Machine-learning estimates, not calculations

| crystal | space group | system | theory | remark | result |
|---|---|---|---|---|---|
| α-quartz SiO2 | P3221 | Ge on Si's site next to Li on Si's site | surrogate HSE06 | shallow levels aren't counted | (−1/0) charge transition level below the CBM 5.55 eV |
| wurtzite AlN | P63mc | defect pair of Mn on the Al site and a vanadium interstitial | surrogate HSE06 | shallow levels aren't counted | (+1/+2) charge transition level above the VBM 1.9 eV |
| orthorhombic YF3 | - | Cr_i diffusion, doubly positive | surrogate r²SCAN | - | migration barrier 1.55 eV |
| bixbyite In2O3 | Ia-3 | defect pair of a C interstitial and a Cu interstitial (C_i–Cu_i) | ML-estimated HSE06 | - | complex binding energy (neutral defects, isolated defects minus complex) 1 eV |